A fitted model's guesses for materials that may not exist (not first-principles results)

crystal & theory & remark & result \\
\hline
AlAs$_{0.1875}$P$_{0.0625}$Sb$_{0.75}$/In$_{0.75}$Ga$_{0.25}$As$_{0.3125}$P$_{0.6875}$, coherently strained to (001)-oriented InP & ML-HSE06 with spin–orbit coupling & this method failed a lab check & conduction band step from AlAs$_{0.1875}$P$_{0.0625}$Sb$_{0.75}$ to In$_{0.75}$Ga$_{0.25}$As$_{0.3125}$P$_{0.6875}$ -0.7 eV \\
In$_{0.1875}$Ga$_{0.8125}$As$_{0.125}$Sb$_{0.875}$/In$_{0.3125}$Ga$_{0.6875}$As$_{0.9375}$Sb$_{0.0625}$, coherently strained to (001)-oriented In$_{0.28}$Ga$_{0.72}$As & ML-HSE06 with spin–orbit coupling & this method failed a lab check & conduction band step from In$_{0.1875}$Ga$_{0.8125}$As$_{0.125}$Sb$_{0.875}$ to In$_{0.3125}$Ga$_{0.6875}$As$_{0.9375}$Sb$_{0.0625}$ -0.6 eV \\
InAs/In0.1875Ga0.8125As0.1875Sb0.8125 on Zn0.125Cd0.875Se(001) & ML-HSE06 with spin–orbit coupling & this method failed a lab check & conduction band step from InAs to In$_{0.1875}$Ga$_{0.8125}$As$_{0.1875}$Sb$_{0.8125}$ 0.7 eV \\
Cd0.0625Mg0.9375S0.5625Se0.125Te0.3125/In0.3125Al0.6875As0.875P0.125 on InP(001) & ML-HSE06 with spin–orbit coupling & this method failed a lab check & conduction band step from Cd$_{0.0625}$Mg$_{0.9375}$S$_{0.5625}$Se$_{0.125}$Te$_{0.3125}$ to In$_{0.3125}$Al$_{0.6875}$As$_{0.875}$P$_{0.125}$ -0.2 eV \\
InAs/In$_{0.375}$Al$_{0.625}$As$_{0.75}$P$_{0.25}$, coherently strained to (110)-oriented GaSb & ML-HSE06 with spin–orbit coupling & this method failed a lab check & conduction band step from InAs to In$_{0.375}$Al$_{0.625}$As$_{0.75}$P$_{0.25}$ 0.6 eV \\
Al$_x$Ga$_{1-x}$As (x = 0.75)/In$_x$Al$_{1-x}$As (x = 0.5), coherently strained to (001)-oriented GaAs & ML-HSE06 with spin–orbit coupling & this method failed a lab check & conduction band step from Al$_{0.75}$Ga$_{0.25}$As to In$_{0.5}$Al$_{0.5}$As -0.1 eV \\
Si0.9375Ge0.0625/Ge on Si0.03125Ge0.96875(110) & ML-HSE06 with spin–orbit coupling & this method failed a lab check & conduction band step from Si$_{0.9375}$Ge$_{0.0625}$ to Ge 0.4 eV \\
MgS/GaAs$_{1-x}$P$_x$ (x = 0.5), coherently strained to (001)-oriented GaAs & ML-HSE06 with spin–orbit coupling & this method failed a lab check & conduction band step from MgS to GaAs$_{0.5}$P$_{0.5}$ -0.3 eV \\
AlAs/Zn$_{0.5625}$Cd$_{0.4375}$S$_{0.6875}$Se$_{0.3125}$, coherently strained to (001)-oriented GaAs & ML-HSE06 with spin–orbit coupling & this method failed a lab check & conduction band step from AlAs to Zn$_{0.5625}$Cd$_{0.4375}$S$_{0.6875}$Se$_{0.3125}$ -0.5 eV \\
InAs0.5P0.5/In0.6875Al0.1875Ga0.125As0.5P0.5 on In0.5Al0.5As0.75Sb0.25(001) & ML-HSE06 with spin–orbit coupling & this method failed a lab check & conduction band step from InAs$_{0.5}$P$_{0.5}$ to In$_{0.6875}$Al$_{0.1875}$Ga$_{0.125}$As$_{0.5}$P$_{0.5}$ 0.2 eV \\
In$_{0.9375}$Ga$_{0.0625}$As$_{0.9375}$Sb$_{0.0625}$/InAs$_{1-x}$P$_x$ (x = 0.875), coherently strained to (001)-oriented GaSb & ML-HSE06 with spin–orbit coupling & this method failed a lab check & conduction band step from In$_{0.9375}$Ga$_{0.0625}$As$_{0.9375}$Sb$_{0.0625}$ to InAs$_{0.125}$P$_{0.875}$ 0.4 eV \\
InP/Al$_{0.75}$Ga$_{0.25}$As$_{0.0625}$Sb$_{0.9375}$, coherently strained to (001)-oriented GaAs & ML-HSE06 with spin–orbit coupling & this method failed a lab check & conduction band step from InP to Al$_{0.75}$Ga$_{0.25}$As$_{0.0625}$Sb$_{0.9375}$ 0.2 eV \\